Approximate values: calculated results with some random noise added.

Modelling diffusion of aluminum-site tin via aluminum vacancies in fcc aluminum (Fm-3m) with approximate r2SCAN, one finds that the ΔE_m for 3D migration is about 1.34 eV.
Result for migration of the antimony interstitial in zinc blende indium phosphide (F-43m, +3 charge state), approximate r2SCAN level, ΔE_m for 3D migration: about 0.05 eV.
For the 2D migration barrier in the (0 0 1) plane of migration of the lanthanum interstitial in rhombohedral yttrium oxyfluoride (R-3m, +3 charge state) (remark: In r2SCAN the search met a form with two or more host atoms on other elements' sites, 3.7 eV under the path's top), approximate HSE06 yields 3.54 eV.
The entry for B migration by the vacancy mechanism in In2O3 (Ia-3, bixbyite, on In's site, paired with a vacancy of In, charge -3) records the approximate HSE06 ΔE_m for 3D migration as 2.50 eV.
For a system consisting of Zn migration by the interstitial mechanism in C (Fd-3m, diamond-cubic, charge +2), the approximate r2SCAN ΔE_m for 3D migration is about 0.56 eV.
This section concerns diffusion of oxygen-site nitrogen via oxygen vacancies in rutile titanium dioxide (P42/mnm, +1 charge state) (remark: The test that the top is a first-order saddle didn't settle), whose ΔE_m for 3D migration in approximate r2SCAN is 1.82 eV.
Approximate r2SCAN ΔE_m for 3D migration for migration of the zirconium interstitial in zinc blende ZnTe (F-43m, +2 charge state, unpaired electrons: 2) (remark: The search reached its limit of time before it had tried every likely hop, so a lower path is likelier than usual; If the spin changes on the way, to 0 unpaired electrons, the barrier in r2SCAN could be as low as 1.25 eV): 2.2 eV.
For the ΔE_m for 3D migration for migration of the magnesium interstitial in tetragonal tin monoxide (P4/nmm, +2 charge state) (remark: r2SCAN's barrier changed by +0.50 eV from the smaller supercell to the larger, so it may not be converged in the cell's size), the approximate r2SCAN value is about 0.98 eV.
Entry for Sn migration by the vacancy mechanism in Al2O3 (R-3c, corundum, on Al's site, paired with a vacancy of Al, charge -2) (remark: 1 of the search's elastic bands or relaxations gave no result, which could hide a lower path): approximate r2SCAN 2D migration barrier in the (0 0 1) plane = 2.43 eV.
With the approximate r2SCAN functional, the ΔE_m for 3D migration for migration of the chlorine interstitial in zinc blende ZnS (F-43m, -1 charge state) works out to 0.7 eV.
Evaluating the migration energy (E_m) parallel to [0 0 1] for P migration by the interstitial mechanism in Si2N2O (Cmc21, orthorhombic, charge -1) with approximate HSE06 gives about 0.84 eV.
For migration of the cobalt interstitial in β-gallium oxide (C2/m, +3 charge state) (remark: r2SCAN's barrier changed by -0.31 eV from the smaller supercell to the larger, so it may not be converged in the cell's size; At the highest saddle the closed shell isn't the lowest electronic state; If the spin changes on the way, to 4 unpaired electrons, the barrier in r2SCAN in the smaller cell could be as low as 1.05 eV; In r2SCAN, in the smaller cell, this record's own spin lies at only 0.96 eV at the highest saddle of the path with 4 unpaired electrons; If the spin changes on the way, to 2 unpaired electrons, the barrier in r2SCAN could be as low as 0.83 eV; If the spin changes on the way, to 2 unpaired electrons, the barrier in HSE06 could be as low as 0.78 eV; In r2SCAN, in the smaller cell, this record's own spin lies at only 0.80 eV at the highest saddle of the path with 2 unpaired electrons), approximate HSE06 gives the migration energy (E_m) parallel to [0 1 0] as about 2.1 eV.
Within approximate HSE06, the 2D migration barrier in the (0 0 1) plane for Si migration by the vacancy mechanism in YOF (R-3m, rhombohedral, on Y's site, paired with a vacancy of Y, charge -2) comes to 2.90 eV.
The approximate r2SCAN functional places the ΔE_m for 3D migration for migration of the calcium interstitial in ordered zinc blende SiGe (F-43m, +2 charge state) at about 1.7 eV.
For Ag migration by the vacancy mechanism in Al (Fm-3m, fcc, on Al's site, paired with a vacancy of Al), the ΔE_m for 3D migration at the approximate r2SCAN level of theory is 0.82 eV.
